Surrogate-model predictions

| compound | method | remark | work of separation [J/m²] |
|---|---|---|---|
| interface between Cu(111) and B-type pentoxide-type Ta2O5(111) | estimated r2SCAN+rVV10 | this method failed a lab check: a work of adhesion's change between two substrates | 0.93 |
| CdP2(010) [Pna2_1] deposited on HfO2(100) [Pca2_1] | estimated r2SCAN+rVV10 | - | 0.66 |